{"formula": "AlVO4", "sg": "P-1", "xc": "ML-r²SCAN", "CBM effective mass [m0]": 11.9}
{"formula": "LuVGe", "sg": "I4/mmm", "case": "(105) surface", "xc": "ML-RPBE", "RPBE ΔE_ads(*O) [eV]": -2.63}
{"formula": "LiBaScS3", "sg": "Cmcm", "case": "S-on-Ba antisite defect", "xc": "ML-HSE", "remark": "further charges may be stable", "ε(0/+1) − Ev [eV]": 0.52}
{"formula": "AlSb0.1875As0.8125/Al0.625In0.375As heterojunction, strained to AlAs0.875P0.125 (001)", "xc": "ML-HSE06 with spin–orbit coupling", "remark": "this method failed a lab check", "barrier height for holes going from AlAs0.8125Sb0.1875 to In0.375Al0.625As [eV]": 0.03}
{"formula": "Li2WS4", "sg": "P6", "xc": "ML-r²SCAN", "mean κ_lat at 300 K with no phonon–isotope scattering (r2SCAN phonon BTE) [W/mK]": 1.64}
{"formula": "Sb2Te2S", "sg": "R-3m", "case": "neutral S vacancy, S-rich", "xc": "ML-r2SCAN+rVV10", "formation energy E_f [eV]": 1.90}
{"formula": "Cc Cu2SiSe3(010) contacted by P6/mmm HfB2(0001)", "xc": "ML-r2SCAN+rVV10 with HSE06 band edges", "remark": "this method failed a lab check", "barrier height ΦBn [eV]": 0.37}
{"formula": "Ca2V2O7", "sg": "C2/m", "case": "H interstitial", "xc": "ML-r2SCAN with HSE06 band edges", "remark": "further charges may be stable", "ε(0/+1) − Ev [eV]": 3.29}
{"formula": "B35 CoSn", "case": "Co and Sn on each other's sites, charge: 0", "xc": "ML-r²SCAN", "energy cost of swapping two nearby atoms [eV]": 3.10}
{"formula": "AuGeS", "sg": "I-43d", "xc": "ML-HSE", "estimated VBM–CBM gap [eV]": 0.00}
{"formula": "RbMo3O4(AsO4)3", "sg": "P-3m1", "xc": "ML-r2SCAN+U", "G-modulus [GPa]": 27.9}
{"formula": "amorphous Ge47Mg47Ni6 oxide", "xc": "ML-r²SCAN", "remark": "a learned potential made the glass", "zero-frequency dielectric constant": 9.5}